| Crystal | Space group | Theory | Remark | Result |
|---|---|---|---|---|
| Cs₂HfI₄Br₂ | C2/m | ML-r2SCAN+rVV10 | - | compression modulus 13.2 GPa |
| zinc (101̄0)/1L phosphorene contact | - | ML-r2SCAN+rVV10 | - | work of separation without relaxation 0.51 J m⁻² |
| barium oxide (001) (rock salt structure)–nickel (001) interface | - | ML-r2SCAN+rVV10 | this method failed a lab check | ideal work of separation 1.18 J m⁻² |
| SrMn₂O₄ | Pbcm | ML-r2SCAN+U | without LO-TO splitting | highest-frequency Γ mode without LO–TO splitting 692 cm-1 |